{"formula": "2L-Sr2Al2Te5", "xc": "ML-r²SCAN+rVV10", "remark": "this method failed a lab check", "interfacial work of separation [J/m2]": 0.249}
{"formula": "bilayer Ca2N", "xc": "ML-r²SCAN+rVV10", "remark": "this method failed a lab check", "interfacial work of separation [J/m2]": 0.504}
{"formula": "2L-IrSnTe4", "xc": "ML-r²SCAN+rVV10", "remark": "this method failed a lab check", "interfacial work of separation [J/m2]": 0.532}
{"formula": "2L-Nb2CuSe4", "xc": "ML-r²SCAN+rVV10", "remark": "this method failed a lab check", "interfacial work of separation [J/m2]": 0.402}
{"formula": "2L-YCBr", "xc": "ML-r²SCAN+rVV10", "remark": "this method failed a lab check", "interfacial work of separation [J/m2]": 0.226}
{"formula": "2L-Mg(OH)2", "xc": "ML-r²SCAN+rVV10", "remark": "this method failed a lab check", "interfacial work of separation [J/m2]": 0.553}
{"formula": "2L-YI3", "xc": "ML-r²SCAN+rVV10", "remark": "this method failed a lab check", "interfacial work of separation [J/m2]": 0.171}
{"formula": "bilayer CdBr2O6", "xc": "ML-r²SCAN+rVV10", "remark": "this method failed a lab check", "interfacial work of separation [J/m2]": 0.557}
{"formula": "bilayer Pd2CsSe3", "xc": "ML-r²SCAN+rVV10", "remark": "this method failed a lab check", "interfacial work of separation [J/m2]": 0.365}
{"formula": "2L-NbIrS4", "xc": "ML-r²SCAN+rVV10", "remark": "this method failed a lab check", "interfacial work of separation [J/m2]": 0.346}
{"formula": "2L-As2S5", "xc": "ML-r²SCAN+rVV10", "remark": "this method failed a lab check", "interfacial work of separation [J/m2]": 0.244}
{"formula": "2L-TaMn2Te3", "xc": "ML-r²SCAN+rVV10", "remark": "this method failed a lab check", "interfacial work of separation [J/m2]": 0.333}
{"formula": "2L-SiO", "xc": "ML-r²SCAN+rVV10", "remark": "this method failed a lab check", "interfacial work of separation [J/m2]": 0.303}
{"formula": "2L-SnTe2", "xc": "ML-r²SCAN+rVV10", "remark": "this method failed a lab check", "interfacial work of separation [J/m2]": 0.323}
{"formula": "2L-CoCl2", "xc": "ML-r²SCAN+rVV10", "remark": "this method failed a lab check", "interfacial work of separation [J/m2]": 0.207}
{"formula": "bilayer Au4Fe2PdTe12", "xc": "ML-r²SCAN+rVV10", "remark": "this method failed a lab check", "interfacial work of separation [J/m2]": 0.453}
{"formula": "2L-Co(OH)2", "xc": "ML-r²SCAN+rVV10", "remark": "this method failed a lab check", "interfacial work of separation [J/m2]": 0.621}
{"formula": "bilayer ScOCl", "xc": "ML-r²SCAN+rVV10", "remark": "this method failed a lab check", "interfacial work of separation [J/m2]": 0.209}
{"formula": "bilayer MnO", "xc": "ML-r²SCAN+rVV10", "remark": "this method failed a lab check", "interfacial work of separation [J/m2]": 0.434}
{"formula": "2L-LuTe3", "xc": "ML-r²SCAN+rVV10", "remark": "this method failed a lab check", "interfacial work of separation [J/m2]": 0.391}
{"formula": "bilayer AgC2N2H2S2Br", "xc": "ML-r²SCAN+rVV10", "remark": "this method failed a lab check", "interfacial work of separation [J/m2]": 0.286}
{"formula": "2L-MnBrO3", "xc": "ML-r²SCAN+rVV10", "remark": "this method failed a lab check", "interfacial work of separation [J/m2]": 0.294}
{"formula": "2L-KInI4O12", "xc": "ML-r²SCAN+rVV10", "remark": "this method failed a lab check", "interfacial work of separation [J/m2]": 0.733}